ML estimates for possibly hypothetical materials (not calculations).

Task: estimate the ML-DFT-r2SCAN result for crystalline Nb3TaN4/Al2O3 (remark: a learned potential made the glass).
Answer: unrelaxed work of separation 1.0 J/m²

Q: What does ML-DFT-r2SCAN give for Hf3Sb/Al2O3 (remark: a learned potential made the glass)?
A: The unrelaxed work of separation is 1.7 J/m².

Task: estimate the ML-DFT-r2SCAN result for crystalline HfTiN2/HfSiO4 (remark: a learned potential made the glass).
Answer: unrelaxed work of separation 1.5 J/m²

Q: What does ML-DFT-r2SCAN give for crystalline Mo3Rh/HfSiO4 (remark: a learned potential made the glass)?
A: The unrelaxed work of separation is 1.7 J/m².

Q: What does ML-DFT-r2SCAN give for crystalline AuNb/HfO2, interfacial oxygen 4.5 nm⁻² (remark: a learned potential made the glass)?
A: The unrelaxed work of separation is 3.3 J/m².

Task: estimate the ML-DFT-r2SCAN result for crystalline Nb3Al/HfO2 (remark: a learned potential made the glass).
Answer: unrelaxed work of separation 2.8 J/m²

Task: estimate the ML-DFT-r2SCAN result for Ir3Sc/ZrO2 (remark: a learned potential made the glass).
Answer: unrelaxed work of separation 3.5 J/m²

Q: What does ML-DFT-r2SCAN give for Ti3Mn/ZrO2 (remark: a learned potential made the glass)?
A: The unrelaxed work of separation is 4.3 J/m².

Task: estimate the ML-DFT-r2SCAN result for Re3Au on amorphous HfO2 (remark: a learned potential made the glass).
Answer: unrelaxed work of separation 1.2 J/m²

Task: estimate the ML-DFT-r2SCAN result for WOs/ZrO2 (remark: a learned potential made the glass).
Answer: unrelaxed work of separation 3.0 J/m²

Q: What does ML-DFT-r2SCAN give for Ag3Mo/Al2O3 (remark: a learned potential made the glass)?
A: The unrelaxed work of separation is 0.6 J/m².

Task: estimate the ML-DFT-r2SCAN result for crystalline HfN/HfO2 (remark: a learned potential made the glass).
Answer: unrelaxed work of separation 2.8 J/m²

Task: estimate the ML-DFT-r2SCAN result for InMg/HfSiO4 (remark: a learned potential made the glass).
Answer: unrelaxed work of separation 1.1 J/m²

Q: What does ML-DFT-r2SCAN give for crystalline HfZrN2/SiO2 (remark: a learned potential made the glass)?
A: The unrelaxed work of separation is 0.8 J/m².

Q: What does ML-DFT-r2SCAN give for Ni3Tc/Al2O3 (remark: a learned potential made the glass)?
A: The unrelaxed work of separation is 1.5 J/m².

Task: estimate the ML-DFT-r2SCAN result for crystalline VWC2 on amorphous ZrO2 (remark: a learned potential made the glass).
Answer: unrelaxed work of separation 1.4 J/m²

Task: estimate the ML-DFT-r2SCAN result for Au3Ta/SiO2 (remark: a learned potential made the glass).
Answer: unrelaxed work of separation 0.1 J/m²

Task: estimate the ML-DFT-r2SCAN result for largely disordered LuNb on amorphous HfO2 (remark: a learned potential made the glass).
Answer: unrelaxed work of separation 4.3 J/m²

Q: What does ML-DFT-r2SCAN give for Sn3Sc on amorphous HfO2 with 2 O/nm² between them (remark: a learned potential made the glass)?
A: The unrelaxed work of separation is 2.6 J/m².

Q: What does ML-DFT-r2SCAN give for Ru3Hf/ZrO2 (remark: a learned potential made the glass)?
A: The unrelaxed work of separation is 3.0 J/m².

Task: estimate the ML-DFT-r2SCAN result for AgSi/Al2O3, interfacial oxygen 2 nm⁻² (remark: a learned potential made the glass).
Answer: unrelaxed work of separation 1.9 J/m²

Q: What does ML-DFT-r2SCAN give for TiSi on amorphous ZrO2 with 2 O/nm² between them (remark: a learned potential made the glass)?
A: The unrelaxed work of separation is 3.2 J/m².

Q: What does ML-DFT-r2SCAN give for crystalline Nb3TiN4/HfO2 (remark: a learned potential made the glass)?
A: The unrelaxed work of separation is 2.0 J/m².

Task: estimate the ML-DFT-r2SCAN result for crystalline CoN on amorphous ZrO2 (remark: a learned potential made the glass).
Answer: unrelaxed work of separation 1.8 J/m²

Q: What does ML-DFT-r2SCAN give for largely disordered Cu3W/Al2O3 (remark: a learned potential made the glass)?
A: The unrelaxed work of separation is 1.8 J/m².

Task: estimate the ML-DFT-r2SCAN result for Au3Hf/SiO2 (remark: a learned potential made the glass).
Answer: unrelaxed work of separation 0.5 J/m²

Q: What does ML-DFT-r2SCAN give for NbPt/Al2O3 (remark: a learned potential made the glass)?
A: The unrelaxed work of separation is 2.3 J/m².

Task: estimate the ML-DFT-r2SCAN result for CaZr/HfO2 (remark: a learned potential made the glass).
Answer: unrelaxed work of separation 3.0 J/m²

Q: What does ML-DFT-r2SCAN give for Au3Mo/Al2O3 (remark: a learned potential made the glass)?
A: The unrelaxed work of separation is 0.7 J/m².

Q: What does ML-DFT-r2SCAN give for crystalline Hf3Ta/Al2O3 (remark: a learned potential made the glass)?
A: The unrelaxed work of separation is 4.1 J/m².

Task: estimate the ML-DFT-r2SCAN result for LaAl/Al2O3 (remark: a learned potential made the glass).
Answer: unrelaxed work of separation 2.4 J/m²

Task: estimate the ML-DFT-r2SCAN result for ZrTa/HfO2 (remark: a learned potential made the glass).
Answer: unrelaxed work of separation 3.5 J/m²